Machine-learning estimates, not calculations

R3̄m MoB₂ (101̄1)/P4/nmm ZrSiSe (001) | estimated r2SCAN+rVV10 | work of separation: 1.72 J/m²
P6₃/mmc Ti₂InN (0001)/Pm3̄m TmIn₃ (111) | estimated r2SCAN+rVV10 | work of separation: 3.13 J/m²
Fm3̄m Pd (111)/Pnma InSbS₃ (001) | estimated r2SCAN+rVV10 (remark: this method failed a lab check: work of separation) | work of separation: 1.69 J/m²
Cmcm YSi (010)/Im3̄m Li (111) | estimated r2SCAN+rVV10 | work of separation: 1.34 J/m²
P-3m1 BaMg2Sb2(0001) on Fm-3m PbS(111) | estimated r2SCAN+rVV10 | work of separation: 0.57 J/m²
interface between Fe (110) and C49-type TiSi₂ (111) | estimated r2SCAN+rVV10 (remark: this method has passed no lab check, and failed one on pairs that react) | work of separation: 4 J/m²
interface between TiAl (101) and AlN (112̄0) | estimated r2SCAN+rVV10 (remark: this method failed its lab check) | work of separation: 2.26 J/m²
Fm3̄m Co₂MnSi (110)/I4₁md NbP (103) | estimated r2SCAN+rVV10 | work of separation: 3.01 J/m²
P3̄m1 Ac₂O₃ (011̄1)/Fm3̄m HfO₂ (111) | estimated r2SCAN+rVV10 | work of separation: 1.38 J/m²
P4/mmm MnGa (001)/F4̄3m SiGe (110) | estimated r2SCAN+rVV10 (remark: this method failed a lab check: work of separation) | work of separation: 2.95 J/m²
Pm3̄m HfIr₃ (111)/P2₁/c MoO₂ (100) | estimated r2SCAN+rVV10 | work of separation: 2.77 J/m²
F4̄3m GaP (110)/Pca2₁ CoAsS (010) | estimated r2SCAN+rVV10 | work of separation: 0.82 J/m²
Pnma LaInO3(100) on Pnma LaScO3(100) | estimated r2SCAN+rVV10 | work of separation: 2.79 J/m²
I4/mmm Mn₂Au (001)/R3̄ Y₆WO₁₂ (011̄2) | estimated r2SCAN+rVV10 (remark: this method failed a lab check: work of separation) | work of separation: 1.45 J/m²
Ga(010) on TiSi2(001) (C54 structure) | estimated r2SCAN+rVV10 (remark: this method has passed no lab check, and failed one on pairs that react) | work of separation: 2.12 J/m²
P4/mbm Nb3B2(100) on P-3m1 MgI2(01-11) | estimated r2SCAN+rVV10 (remark: this method failed a lab check: work of separation) | work of separation: 1.22 J/m²
Fm3̄m Rh (111)/F4̄3m GaP (111)B | estimated r2SCAN+rVV10 (remark: this method failed a lab check: work of separation) | work of separation: 3.44 J/m²
Cmcm BaPd (010)/Pnma GdGaO₃ (100) | estimated r2SCAN+rVV10 (remark: this method failed a lab check: work of separation) | work of separation: 0.85 J/m²
P6₃/mmc Zn (0001)/P4̄m2 InGaP₂ (100) [zincblende (110)] | estimated r2SCAN+rVV10 (remark: this method failed a lab check: work of separation) | work of separation: 0.83 J/m²
Ima2 Sr₂In₂O₅ (100)/Fd3̄m ZnGa₂O₄ (100) | estimated r2SCAN+rVV10 | work of separation: 3.17 J/m²
Pm3̄m YPd₃ (100)/P4/nmm ThOS (001) | estimated r2SCAN+rVV10 (remark: this method failed a lab check: work of separation) | work of separation: 1.71 J/m²
P6/mmm YGa₂ (112̄0)/Pmmn Cu₃Al (021) | estimated r2SCAN+rVV10 | work of separation: 2.53 J/m²
Im3̄m W (110)/Cmcm BaPdS₂ (010) | estimated r2SCAN+rVV10 (remark: this method failed a lab check: work of separation) | work of separation: 2.15 J/m²
Fd-3m PrMg2(100) on I41/amd YSi2(001) | estimated r2SCAN+rVV10 | work of separation: 2.41 J/m²
Pm-3m ThTe(110) on P-6m2 LiPd(10-10) | estimated r2SCAN+rVV10 | work of separation: 2.55 J/m²
Fm3̄m Ca (110)/I4/mmm TiH₂ (112) | estimated r2SCAN+rVV10 | work of separation: 1.26 J/m²
interface between Ru (0001) and α-silicon nitride-type Si₃N₄ (101̄0) | estimated r2SCAN+rVV10 (remark: this method failed its lab check) | work of separation: 2.8 J/m²
Pm3̄m AuZn (110)/P4₂/mnm MgF₂ (110) | estimated r2SCAN+rVV10 (remark: this method failed a lab check: work of separation) | work of separation: 0.46 J/m²
Fm-3m Co(110) on F-43m ZrCoBi(100) | estimated r2SCAN+rVV10 (remark: this method failed a lab check: work of separation) | work of separation: 2.94 J/m²
interface between K (110) and VN (110) | estimated r2SCAN+rVV10 (remark: this method has passed no lab check, and failed one on pairs that react) | work of separation: 1.12 J/m²
P3̄m1 Ti₂O (0001)/Cmcm SrSn (010) | estimated r2SCAN+rVV10 | work of separation: 1.54 J/m²
P2₁/m Nb₂Se₃ (101̄)/I4₁/a BaAu₂O₄ (110) | estimated r2SCAN+rVV10 (remark: this method failed a lab check: work of separation) | work of separation: 0.9 J/m²